Estimates for ideal, clean interfaces

formula, functional, remark, work of separation [J/m²]
cubic AgBr (110)/hexagonal ZnS (10-10) [4H polytype] interface, ML-estimated r2SCAN+rVV10, -, 0.64
cubic ErMg (111)/cubic VIr3 (111) interface, ML-estimated r2SCAN+rVV10, -, 3.87
tetragonal NbAs (001)/hexagonal Ho (10-10) interface, ML-estimated r2SCAN+rVV10, -, 3.53
cubic VIr3 (110)/cubic TiN (100) interface, ML-estimated r2SCAN+rVV10, -, 2.98
cubic PbTe (100)/orthorhombic CaTiO3 (001) interface, ML-estimated r2SCAN+rVV10, -, 0.43
tetragonal HfSiS (001)/tetragonal HfO2 (100) interface, ML-estimated r2SCAN+rVV10, this method failed a lab check: work of separation, 0.86
Im-3m Li(100) on P63/mmc ZrNi3(10-10), ML-estimated r2SCAN+rVV10, -, 2.16
Ni(001) on TiB(101) (FeB structure), ML-estimated r2SCAN+rVV10, "this method has passed no lab check, and failed one on pairs that react", 4.46